A fitted model's guesses for possibly hypothetical materials (not calculations)

the junction between ZnO and AlGaN (Al fraction 0.375), coherently strained to (101̄0)-oriented GaP was studied in ML-HSE06 + SOC (remark: this method failed a lab check), where its valence band offset ΔEv (positive if lower in Al₀.₃₇₅Ga₀.₆₂₅N) equals 0.35 eV.

A native selenium interstitial (Seᵢ) in YSc₃Se₆ (P2₁/m) (at the allowed chemical potentials that minimize its formation energy) was studied in ML-r2SCAN with HSE06 band edges (remark: further charges may be stable), where its formation energy for EF in the middle of the band gap equals 1.79 eV.

Within ML-DFT (r2SCAN), amorphous Ta60La32Sr8 oxynitride with 22% N (remark: a learned potential made the glass) is found to have a formation energy E_f of -2.73 eV/atom.

a-Ga₁₆Ge₃₅Si₄₉ was studied in ML-r2SCAN+D3 (remark: a learned potential made the glass), where its formation energy E_f equals -0.39 eV/atom.

VFe₅Ni₁₀Pt₂ (010) (C2/m) was studied in ML-DFT (r2SCAN), where its E_surf equals 2.46 J m-2.

KTh₃Sn₂I₅Cl₆ (P2₁) was studied in ML-hybrid DFT (HSE06), where its estimated electronic band gap equals 0.41 eV.

GaAs/GaP on In0.125Ga0.875As(001) was studied in ML-HSE06 + SOC (remark: this method failed a lab check), where its conduction band offset ΔEc (positive if lower in GaAs) equals 0.03 eV.

Sr₆In₂Sn₃As₂P₂ (P1) was studied in ML-hybrid DFT (HSE06), where its estimated electronic band gap equals 0.48 eV.

Within ML-r2SCAN+rVV10 with HSE06 band edges, monolayer BiOCl on RuO2(110) (remark: this method failed a lab check) is found to have an n-type Schottky barrier height of 0.52 eV.

Sr₁₅AgCu₈O₂₄ (C2) was studied in ML-r2SCAN+U, where its E_form equals -2.21 eV/atom.

Hf₂NiRh₅ (Pbam) was studied in ML-DFT (r2SCAN), where its E_form equals -0.74 eV/atom.

Within ML-r2SCAN+rVV10, NaBaNbSe4 (P21/m) is found to have a hole effective mass of 1.02 m₀.

P63/mmc GaS(0001) on P63/mmc InSe(0001), fit 2 was studied in ML-r2SCAN+rVV10 with HSE06 band edges, where its valence band offset ΔEv (positive if lower in InSe) equals -0.41 eV.

Within ML-r2SCAN on a learned potential's paths, interstitial nickel (Niᵢ) diffusion in L21 ScNi₂In (path: the easiest) is found to have a migration energy barrier of 0.24 eV.

Within ML-hybrid DFT (HSE06), BiNiHf₂O₈ (P1) is found to have an electronic dielectric constant of 5.55.

Within ML-hybrid DFT (HSE06), LiMgPO₄ (I4) is found to have an electronic dielectric constant of 2.44.

Within ML-r2SCAN+rVV10 with HSE06 band edges, Pnma PdSi(011) on Fm-3m MgO(100) (remark: this method failed a lab check) is found to have an n-type Schottky barrier height of 2.96 eV.

Within ML-HSE06 + SOC, the junction between AlGaSb (Al fraction 0.25) and InGaSb (In fraction 0.1875), coherently strained to (001)-oriented AlAs₀.₁₂₅Sb₀.₈₇₅ (remark: this method failed a lab check) is found to have a valence band offset ΔEv (positive if lower in In₀.₁₈₇₅Ga₀.₈₁₂₅Sb) of -0.19 eV.

Ba0.5Pb0.5Zr0.5Ge0.5O3/PbHf0.25Ti0.75O3 on LaInO3(001) was studied in an ML model of a dielectric-dependent hybrid + SOC (remark: this method failed a lab check), where its valence band offset ΔEv (positive if lower in PbHf₀.₂₅Ti₀.₇₅O₃) equals -0.52 eV.

Within ML-r2SCAN+rVV10, Ga7Si3S9 (C2) (at 300 K) is found to have a κ_lat without phonon-isotope scattering of 5.1 W/(m K).

A substitutional selenium impurity at the fluorine site (SeF) in BaGa(BiO₃)F₂ (P6₃/m) was studied in ML-r2SCAN with HSE06 band edges (remark: further charges may be stable), where its acceptor level (0/−1) above Ev equals 1.80 eV.

A substitutional magnesium impurity at the gallium site (MgGa) in Li₃Ag₂AuGa₆O₁₂ (P3̄1m) was studied in an ML model of the study of a defect (r2SCAN, against HSE06's band edges) (remark: further charges may be stable), where its defect formation energy for a midgap Fermi level, minimized over the allowed atomic chemical potentials equals -0.31 eV.

Within ML-DFT (r2SCAN), Sc₂Pt₂TeF₁₃ (P1̄) is found to have a high-frequency dielectric constant ε∞ (r2SCAN) of 3.18.

Within ML-r2SCAN+U, the (10-11) surface of Na14Mn2O9 (P-3) (from the bulk band edges) is found to have a valence band maximum below the vacuum level of 2.41 eV.

Within ML-hybrid DFT (HSE06), Sc8Ga3As3S2 (Cmmm) (remark: without LO-TO splitting) is found to have a highest phonon wavenumber at q = 0 (without LO–TO splitting) of 343 cm⁻¹.

Cs3Mn4Ag6Cl24 (Pm) was studied in ML-r2SCAN+U+rVV10, where its plasma energy ħω_p equals 0.70 eV.

Within ML-DFT (r2SCAN), La₂TlInPd₁₆Rh₁₂ (P4/mmm) is found to have an estimated electronic band gap of 0.00 eV.

Within ML-DFT (r2SCAN), ScNbNi₄Al₂ (P4/mmm) is found to have a plasma energy ħω_p of 3.99 eV.

Lu₂SiO₄Te (011) (Pbcm) was studied in ML-DFT (r2SCAN), where its E_surf equals 0.80 J m-2.

Within ML-r2SCAN+rVV10 with HSE06 band edges, a TiTe₂ contact to monolayer MoSSe (Se side down) (remark: this method failed a lab check) is found to have an n-type Schottky barrier height of 1.32 eV.

a-Hf₀.₉Al₀.₁O₁.₉₅/monolayer MoS₂ was studied in ML-r2SCAN with hybrid band edges (remark: a learned potential made the glass; this method failed a lab check), where its ΔEc (barrier for electrons) equals 2.35 eV.

Within ML-DFT (r2SCAN), TaZrIr6 (P-6m2) is found to have an E_form of -0.78 eV/atom.